The P vacancy (VP) in rhombohedral GaP3H21C24N3F12 (R-3) was studied in ML-DD-RSH-CAM (remark: further charges may be stable), where its (0/+1) level relative to the valence band maximum equals 2.99 eV.
Within ML-HSE06, F on S's site in TlGeS2 (Pnma) (remark: further charges may be stable) is found to have a (0/+1) level relative to the valence band maximum of 1.54 eV.
Within ML-HSE06, a P atom occupying an As lattice site (PAs) in triclinic Ba(AsF6)2 (P1) (remark: further charges may be stable) is found to have a (0/+1) level relative to the valence band maximum of 1.61 eV.
Within ML-HSE06, a La atom occupying a Ca lattice site (LaCa) in trigonal Ca3Cu2Zn2As4 (P-3m1) (remark: further charges may be stable) is found to have a (0/+1) level relative to the valence band maximum of 0.51 eV.
A Cl atom occupying a Se lattice site (ClSe) in monoclinic Tl2HfSe3 (P21/m) was studied in ML-r2SCAN+rVV10 with HSE06 band edges (remark: further charges may be stable), where its (0/+1) level relative to the valence band maximum equals 0.96 eV.
Within ML-r2SCAN with HSE06 band edges, an In atom occupying a Cd lattice site (InCd) in orthorhombic CdSbS2Cl (Pnma) (remark: further charges may be stable) is found to have a (0/+1) level relative to the valence band maximum of 2.03 eV.
Li in an interstitial position (Li_i) in cubic CaSe (Fm-3m) was studied in ML-HSE06 (remark: further charges may be stable), where its (0/+1) level relative to the valence band maximum equals 2.96 eV.
A Mo atom occupying a vanadium lattice site (Mo_V) in monoclinic BaV2TeO8 (P21/c) was studied in ML-HSE06 (remark: further charges may be stable), where its (0/+1) level relative to the valence band maximum equals 2.36 eV.
Within ML-r2SCAN with HSE06 band edges, a Si atom occupying a Be lattice site (SiBe) in orthorhombic BeSnAsP (I212121) (remark: further charges may be stable) is found to have a (0/+1) level relative to the valence band maximum of 1.29 eV.
Within ML-DD-RSH-CAM, O on P's site in IrPTe (Pbca) (remark: further charges may be stable) is found to have a (0/+1) level relative to the valence band maximum of 0.92 eV.
Within ML-HSE06, a F atom occupying a S lattice site (FS) in tetragonal Ba3P7S6 (P-4m2) (remark: further charges may be stable) is found to have a (0/+1) level relative to the valence band maximum of 0.84 eV.
A F interstitial (F_i) in orthorhombic PtF4 (Fdd2) was studied in ML-DD-RSH-CAM (remark: further charges may be stable), where its (0/+1) level relative to the valence band maximum equals 1.50 eV.